{"formula": "Cs₂NaGdHF₅", "sg": "No. 156", "case": "for T = 300 K", "xc": "ML-r²SCAN", "heat-capacity-weighted anharmonic phonon linewidth as a percentage of frequency": 6.24}
{"formula": "Fe2Ag3AsP2O12", "sg": "P4/mmm", "xc": "ML-r²SCAN+U", "estimated minimum vertical gap between the valence and conduction bands [eV]": 1.38}
{"formula": "Ba₄Cr₂US₉", "sg": "No. 150", "case": "for T = 300 K", "xc": "ML-r²SCAN+rVV10", "lattice thermal conductivity [W m-1 K-1]": 1.56}
{"formula": "NbMo₂", "sg": "No. 139", "xc": "ML-r²SCAN", "θ_Debye [K]": 434}